{"compound": "a-Si0.56Te0.44", "method": "ML-r2SCAN with HSE06's shift", "remark": "a learned potential made the glass; this method failed a lab check", "estimated optical band gap E_g from the Tauc plot [eV]": 1.09}
{"compound": "a-Al0.63Te0.37Ox", "method": "ML-r2SCAN with HSE06's shift", "remark": "a learned potential made the glass; this method failed a lab check", "estimated optical band gap E_g from the Tauc plot [eV]": 4.02}
{"compound": "a-Te0.46As0.31S0.23", "method": "ML-r2SCAN with HSE06's shift", "remark": "a learned potential made the glass; this method failed a lab check", "estimated optical band gap E_g from the Tauc plot [eV]": 0.83}
{"compound": "amorphous silicon zirconium oxynitride (Si0.93Zr0.07O0.58N0.947)", "method": "ML-r2SCAN with HSE06's shift", "remark": "a learned potential made the glass; this method failed a lab check", "estimated optical band gap E_g from the Tauc plot [eV]": 3.83}
{"compound": "a-Al0.75Sr0.22Ge0.03Ox", "method": "ML-r2SCAN with HSE06's shift", "remark": "a learned potential made the glass; this method failed a lab check", "estimated optical band gap E_g from the Tauc plot [eV]": 5.26}
{"compound": "a-Lu0.54Y0.3Zr0.16Ox", "method": "ML-r2SCAN with HSE06's shift", "remark": "a learned potential made the glass; this method failed a lab check", "estimated optical band gap E_g from the Tauc plot [eV]": 5.22}
{"compound": "amorphous silicon lanthanum hafnium oxynitride (Si0.56La0.25Hf0.19O0.09N1.19)", "method": "ML-r2SCAN with HSE06's shift", "remark": "a learned potential made the glass; this method failed a lab check", "estimated optical band gap E_g from the Tauc plot [eV]": 3.47}
{"compound": "amorphous silicon barium oxynitride (Si0.6Ba0.4O0.655N0.63)", "method": "ML-r2SCAN with HSE06's shift", "remark": "a learned potential made the glass; this method failed a lab check", "estimated optical band gap E_g from the Tauc plot [eV]": 3.96}
{"compound": "a-Al0.72Ge0.28Ox", "method": "ML-r2SCAN with HSE06's shift", "remark": "a learned potential made the glass; this method failed a lab check", "estimated optical band gap E_g from the Tauc plot [eV]": 4.71}
{"compound": "amorphous Mg77Si13Y10 oxynitride with 34% N", "method": "ML-r2SCAN with HSE06's shift", "remark": "a learned potential made the glass; this method failed a lab check", "estimated optical band gap E_g from the Tauc plot [eV]": 3.44}
{"compound": "a-Al0.74Hf0.16Si0.1Ox", "method": "ML-r2SCAN with HSE06's shift", "remark": "a learned potential made the glass; this method failed a lab check", "estimated optical band gap E_g from the Tauc plot [eV]": 6.02}
{"compound": "a-Ta0.72Si0.16La0.12Ox", "method": "ML-r2SCAN with HSE06's shift", "remark": "a learned potential made the glass; this method failed a lab check", "estimated optical band gap E_g from the Tauc plot [eV]": 4.83}
{"compound": "amorphous tin oxynitride (SnO1.634N0.244)", "method": "ML-r2SCAN with HSE06's shift", "remark": "a learned potential made the glass; this method failed a lab check", "estimated optical band gap E_g from the Tauc plot [eV]": 2.13}
{"compound": "amorphous Zn49W25Si26 oxide", "method": "ML-r2SCAN with HSE06's shift", "remark": "a learned potential made the glass; this method failed a lab check", "estimated optical band gap E_g from the Tauc plot [eV]": 4.37}
{"compound": "amorphous silicon yttrium boron oxynitride (Si0.82Y0.13B0.05O0.505N0.937)", "method": "ML-r2SCAN with HSE06's shift", "remark": "a learned potential made the glass; this method failed a lab check", "estimated optical band gap E_g from the Tauc plot [eV]": 4.56}
{"compound": "a-Ta0.6Ga0.26Hf0.14Ox", "method": "ML-r2SCAN with HSE06's shift", "remark": "a learned potential made the glass; this method failed a lab check", "estimated optical band gap E_g from the Tauc plot [eV]": 4.82}
{"compound": "a-Se0.51Ge0.32S0.17", "method": "ML-r2SCAN with HSE06's shift", "remark": "a learned potential made the glass; this method failed a lab check", "estimated optical band gap E_g from the Tauc plot [eV]": 1.70}
{"compound": "a-B0.44Hf0.42Ge0.08Ba0.06Ox", "method": "ML-r2SCAN with HSE06's shift", "remark": "a learned potential made the glass; this method failed a lab check", "estimated optical band gap E_g from the Tauc plot [eV]": 5.89}
{"compound": "a-Al0.98Hf0.02Ox", "method": "ML-r2SCAN with HSE06's shift", "remark": "a learned potential made the glass; this method failed a lab check", "estimated optical band gap E_g from the Tauc plot [eV]": 5.68}
{"compound": "a-Hf0.71Al0.17Zr0.12Ox", "method": "ML-r2SCAN with HSE06's shift", "remark": "a learned potential made the glass; this method failed a lab check", "estimated optical band gap E_g from the Tauc plot [eV]": 5.43}
{"compound": "a-La0.5Si0.46Ta0.04Ox", "method": "ML-r2SCAN with HSE06's shift", "remark": "a learned potential made the glass; this method failed a lab check", "estimated optical band gap E_g from the Tauc plot [eV]": 5.98}
{"compound": "amorphous Si35Ca25Zn21Al19 oxide", "method": "ML-r2SCAN with HSE06's shift", "remark": "a learned potential made the glass; this method failed a lab check", "estimated optical band gap E_g from the Tauc plot [eV]": 4.87}
{"compound": "a-S0.37Sb0.35Ge0.28", "method": "ML-r2SCAN with HSE06's shift", "remark": "a learned potential made the glass; this method failed a lab check", "estimated optical band gap E_g from the Tauc plot [eV]": 0.53}
{"compound": "amorphous Ta53Ti21Te22Au4 oxide", "method": "ML-r2SCAN with HSE06's shift", "remark": "a learned potential made the glass; this method failed a lab check", "estimated optical band gap E_g from the Tauc plot [eV]": 4.05}